Estimated by a model fitted to DFT

{"formula": "Co (0001) on a TiSi (210) (FeB structure) substrate", "xc": "ML-r2SCAN+rVV10", "remark": "this method has passed no lab check, and failed one on pairs that react", "work of separation [J/m^2]": 3.8}
{"formula": "Cmcm YGe3(010) on C2/m Sb2AsS2(20-1)", "xc": "ML-r2SCAN+rVV10", "remark": "this method failed a lab check: work of separation", "work of separation [J/m^2]": 1.6}
{"formula": "Cmcm HfSi2(001) on Pnma Ni2Si(001)", "xc": "ML-r2SCAN+rVV10", "work of separation [J/m^2]": 3.8}
{"formula": "hexagonal YGa₂ (112̄0) deposited on orthorhombic LaOS (110)", "xc": "ML-r2SCAN+rVV10", "remark": "this method failed a lab check: work of separation", "work of separation [J/m^2]": 1.7}
{"formula": "B1 NaH (100) deposited on trigonal CaMg₂Bi₂ (0001)", "xc": "ML-r2SCAN+rVV10", "work of separation [J/m^2]": 0.6}
{"formula": "NiAl (110) on a Mo₂C (110) (ζ-Fe2N structure) substrate", "xc": "ML-r2SCAN+rVV10", "remark": "this method has passed no lab check, and failed one on pairs that react", "work of separation [J/m^2]": 3.4}
{"formula": "face-centered cubic Au (111) deposited on α-Li₂O (111)", "xc": "ML-r2SCAN+rVV10", "remark": "this method failed a lab check: work of separation", "work of separation [J/m^2]": 0.6}
{"formula": "Os(0001) on MoB2(01−12) (rhombohedral MoB2 structure)", "xc": "ML-r2SCAN+rVV10", "remark": "this method has passed no lab check, and failed one on pairs that react", "work of separation [J/m^2]": 4.1}
{"formula": "tetragonal Ta₃B₂ (111) deposited on antifluorite Rh₂P (111)", "xc": "ML-r2SCAN+rVV10", "work of separation [J/m^2]": 3.9}
{"formula": "CoAl(110) on OsO2(101) (rutile structure)", "xc": "ML-r2SCAN+rVV10", "remark": "this method has passed no lab check, and failed one on pairs that react", "work of separation [J/m^2]": 2.9}
{"formula": "cubic Cu₃TaSe₄ (100) deposited on PbFCl-type LaSF (001)", "xc": "ML-r2SCAN+rVV10", "work of separation [J/m^2]": 0.8}
{"formula": "CsCl-type TbMg (110) deposited on tetragonal ZnF₂ (100)", "xc": "ML-r2SCAN+rVV10", "remark": "this method failed a lab check: work of separation", "work of separation [J/m^2]": 3.2}
{"formula": "hexagonal InN (112̄0) deposited on tetragonal AlInAs₂ (001) [zincblende (100)]", "xc": "ML-r2SCAN+rVV10", "work of separation [J/m^2]": 1.6}
{"formula": "hexagonal ScB₂ (101̄1) deposited on tetragonal Mo₅Si₃ (110)", "xc": "ML-r2SCAN+rVV10", "work of separation [J/m^2]": 3.8}
{"formula": "tetragonal Y₂BiO₂ (001) deposited on monoclinic Pd₇Se₂ (001)", "xc": "ML-r2SCAN+rVV10", "work of separation [J/m^2]": 3.2}
{"formula": "Sc(0001) on ZrO2(110) (polar orthorhombic hafnia structure)", "xc": "ML-r2SCAN+rVV10", "remark": "this method failed a lab check: a work of adhesion's change between two substrates", "work of separation [J/m^2]": 2.4}
{"formula": "C11b TaNi₂ (110) deposited on orthorhombic YGe (001)", "xc": "ML-r2SCAN+rVV10", "work of separation [J/m^2]": 2.8}
{"formula": "monoclinic NbTe₂ (101̄) deposited on tetragonal Ba₂OTe (001)", "xc": "ML-r2SCAN+rVV10", "remark": "this method failed a lab check: work of separation", "work of separation [J/m^2]": 0.4}
{"formula": "hexagonal Sc₅Ge₃ (0001) deposited on cubic LaSn₃ (111)", "xc": "ML-r2SCAN+rVV10", "work of separation [J/m^2]": 1.8}
{"formula": "matlockite-type BaHCl (101) deposited on cubic GaP (110)", "xc": "ML-r2SCAN+rVV10", "work of separation [J/m^2]": 0.5}
{"formula": "cubic Ta₃Al₂C (110) deposited on cubic HfO₂ (110)", "xc": "ML-r2SCAN+rVV10", "remark": "this method failed a lab check: work of separation", "work of separation [J/m^2]": 2.4}
{"formula": "Ce(111) on TiO2(110) (brookite structure)", "xc": "ML-r2SCAN+rVV10", "remark": "this method failed a lab check: a work of adhesion's change between two substrates", "work of separation [J/m^2]": 2.6}
{"formula": "Pb (001) on a TaN-terminated TaN (0001) (ε-TaN structure) substrate", "xc": "ML-r2SCAN+rVV10", "remark": "this method has passed no lab check, and failed one on pairs that react", "work of separation [J/m^2]": 1.1}
{"formula": "R-3m PtCoO2(0001) on Pm-3m MgPd(111)", "xc": "ML-r2SCAN+rVV10", "work of separation [J/m^2]": 4.2}
{"formula": "hexagonal Co (0001) deposited on orthorhombic ZrPtGe (001)", "xc": "ML-r2SCAN+rVV10", "work of separation [J/m^2]": 3.5}
{"formula": "tetragonal V₃B₂ (100) deposited on tetragonal ScPO₄ (110)", "xc": "ML-r2SCAN+rVV10", "remark": "this method failed a lab check: work of separation", "work of separation [J/m^2]": 1.5}
{"formula": "cubic Ca (111) deposited on orthorhombic Fe₃C (010)", "xc": "ML-r2SCAN+rVV10", "work of separation [J/m^2]": 2.2}
{"formula": "hexagonal Ti₂AlC (0001) deposited on hexagonal PbI₂ (0001)", "xc": "ML-r2SCAN+rVV10", "remark": "this method failed a lab check: work of separation", "work of separation [J/m^2]": 1.5}
{"formula": "orthorhombic ZrPtGe (100) deposited on cubic YP (100)", "xc": "ML-r2SCAN+rVV10", "work of separation [J/m^2]": 2.3}
{"formula": "P42/mnm V8N(110) on Pm-3m CsAu(100)", "xc": "ML-r2SCAN+rVV10", "remark": "this method failed a lab check: work of separation", "work of separation [J/m^2]": 1.8}
{"formula": "hexagonal Hf (101̄0) deposited on orthorhombic ScGe₂ (021)", "xc": "ML-r2SCAN+rVV10", "work of separation [J/m^2]": 3.4}
{"formula": "orthorhombic YSi (010) deposited on orthorhombic SrH₂ (100)", "xc": "ML-r2SCAN+rVV10", "remark": "this method failed a lab check: work of separation", "work of separation [J/m^2]": 1.1}